Surrogate-model predictions

compound	symmetry	system	functional	migration barrier [eV]
orthorhombic disilicon dinitride oxide	-	interstitial Ta diffusion, charge state +3	estimated r2SCAN	1.17
SnO2	P42/mnm	N migration by the interstitial mechanism, rutile, charge +5	ML-predicted r2SCAN	1.08
corundum alumina	-	Al-vacancy-assisted migration of Al-site P, charge state -1	ML-estimated r2SCAN	2.69
tetragonal zirconia	-	interstitial Ag diffusion, charge state +2	ML-HSE06	1.8
gallium antimonide	-	interstitial P diffusion, charge state -1	ML-predicted HSE06	0.89
bixbyite indium oxide	-	interstitial Pd diffusion, charge state +3	ML-estimated HSE06	1.3
wurtzite beryllium oxide	-	interstitial Lu diffusion, charge state +3	ML-estimated r2SCAN	2.48
NiSi2	Fm-3m	Co migration by the vacancy mechanism, fluorite-type, on Si's site, paired with a vacancy of Si	estimated r2SCAN	1.72
α-quartz silica	-	interstitial Al diffusion, charge state -1	ML-r2SCAN	1.39
ZnTe	F-43m	Sn migration by the interstitial mechanism, zinc-blende, charge +4	ML-r2SCAN	1.36
aluminum arsenide	-	interstitial vanadium diffusion, charge state +2	surrogate r2SCAN	1.69
GeO2	P42/mnm	vanadium migration by the interstitial mechanism, rutile, charge +5	ML-estimated r2SCAN	1.07
YF3	Pnma	Sb migration by the interstitial mechanism, orthorhombic, charge -1	estimated HSE06	0.67
bixbyite scandium oxide	-	interstitial F diffusion, charge state -1	ML-predicted HSE06	1.73
magnesium oxide	-	Mg-vacancy-assisted migration of Mg-site Mn, charge state -2	surrogate HSE06	2.13
zinc selenide	-	interstitial Ru diffusion, charge state +2	ML-HSE06	1.2
bixbyite yttrium oxide	-	Y-vacancy-assisted migration of Y-site W, charge state -2	ML-estimated r2SCAN	3.16
hexagonal lanthanum oxide	-	interstitial I diffusion, charge state +1	ML-predicted HSE06	0.98
bulk 2H-tungsten disulfide	-	interstitial Hf diffusion, charge state +4	ML-estimated r2SCAN	1.63
indium phosphide	-	interstitial Ti diffusion, charge state +3	ML-estimated HSE06	1.75
zinc-blende ZnS	-	interstitial F diffusion, charge state -1	surrogate r2SCAN	1.2
rutile titanium dioxide	-	interstitial Ni diffusion, charge state +3	ML-r2SCAN	0.96
zinc oxide	-	interstitial Ru diffusion, charge state +2	ML-predicted r2SCAN	1.53
gallium phosphide	-	interstitial As diffusion, charge state +2	surrogate HSE06	1.06
3C-silicon carbide	-	interstitial Nb diffusion, charge state 0	estimated HSE06	1.76
rock-salt titanium carbide	-	Ti-vacancy-assisted migration of Ti-site Mg	ML-estimated r2SCAN	4.88
aluminum nitride	-	N-vacancy-assisted migration of N-site As, charge state -1	surrogate r2SCAN	4.89
ordered ferroelectric HZO	-	interstitial Al diffusion, charge state +1	ML-r2SCAN	1.89
zircon-type hafnium silicate	-	interstitial vanadium diffusion, charge state +1	estimated r2SCAN	0.82
HfO2	Pca21	Cr migration by the interstitial mechanism, polar orthorhombic, charge +1	surrogate r2SCAN	2.63
zinc-blende boron arsenide	-	interstitial Mo diffusion, charge state +1	ML-estimated r2SCAN	2.54
bulk 2H-tungsten diselenide	-	interstitial Au diffusion, charge state +1	ML-predicted r2SCAN	0.73